These notes report only estimates from a machine-learned model of what the named methods would give, not calculations or measurements. Some random noise has been added.

Estimated pair binding energy (energy of the isolated neutral defects minus that of the neutral pair) for the first-neighbour pair formed by an interstitial Li atom and an interstitial Ta atom in Si (ML-predicted HSE06): about 0.5 eV.
In ML-predicted r2SCAN, the energy of segregation (dopant at the optimal interface site minus dopant in the semiconductor) associated with substitutional C on the Si site placed at the LaB6-on-Si(001) interface (remark: an idealized interface) is -1.5 eV.
Within ML-predicted HSE06, the pairing energy (isolated neutral defects minus neutral pair, positive if bound) for an interstitial O atom adjacent to one Na atom in an interstitial position in GaSb (F-43m) comes to 0.4 eV.
Note that the ML-predicted HSE06 pairwise binding energy for zinc-blende GaP with Be substituting for Ga sitting right next to an extra Al atom between lattice sites (remark: all defects neutral) is about 2.7 eV.
For Rh(001) on ZnGa2O4(001) (spinel structure) with an amount of H equivalent to 0.90 ML trapped beneath the film (remark: this method failed a lab check: a work of adhesion's change between two substrates), ML-predicted r2SCAN+rVV10 gives the relaxed separation work (lower of the values for leaving the impurity on the film or on the substrate) as 1.01 J/m².
[ML-predicted HSE06] The binding energy (separated minus paired, all defects neutral) for the first-neighbour pair formed by Ca occupying one Si site and Mg on the Si sublattice in SiGe is 0.6 eV.
ML-predicted HSE06 | one Ta atom in an interstitial position with the H interstitial as its nearest neighbour in SiGe, ordered as zinc blende (the real alloy is random) | neutral-state binding energy | 1.50 eV
The ML-predicted HSE06 functional places the neutral-pair binding energy for a pair of adjacent defects in SiGe comprising S occupying one Si site and the Ga_Ge substitutional defect at 2.23 eV.
Using ML-predicted r2SCAN, we find that the interfacial segregation energy for Sn on the Si sublattice at the junction of NbAu2 and Si(001) (remark: an idealized interface) is 0.2 eV.
In the ML-predicted r2SCAN description of interstitial Cl at the plane of contact between LaSn3 (relaxed from COD 5910073) and Si(001) (remark: an idealized interface), the interfacial segregation energy is -5.15 eV.
Based on ML-predicted r2SCAN, the separation energy per unit area (after relaxation, impurity kept on the side that minimizes the energy) for Cu(111) in contact with Ga2O3(100) (β-gallia structure) across an interface containing an amount of H equivalent to 0.60 ML (remark: not checked against measurements) is estimated at 0.2 J/m2.
Within ML-predicted HSE06, the pair binding energy (energy of the isolated neutral defects minus that of the neutral pair) for CdTe (F-43m) with an extra vanadium atom between lattice sites sitting right next to a single vanadium atom replacing Cd comes to about 2.6 eV.
Result for a single H interstitial in the interfacial region of amorphous Ta0.9Nb0.1O2.5/Si(001) (remark: an idealized interface; a learned potential made the glass), ML-predicted r2SCAN level, best-site segregation energy (interface minus semiconductor interior): about -0.53 eV.
Applied to a vacancy decorated with two Sn and one Si on adjacent substitutional sites in germanium (remark: all defects neutral), ML-predicted HSE06 gives the overall binding energy as about 1.1 eV.
For the defect binding energy (pair and separate parts all uncharged, positive means bound) of an extra Nb atom between lattice sites and vanadium on the Si sublattice in adjacent positions in the SiGe (F-43m) lattice, ML-predicted HSE06 yields 1.8 eV.
